Neural-network predictions for known or invented materials (not simulated directly).

F dissolved in Mo at 450 K
functional: ML-DFT-r2SCAN
Gibbs energy of GB segregation: -2.70 eV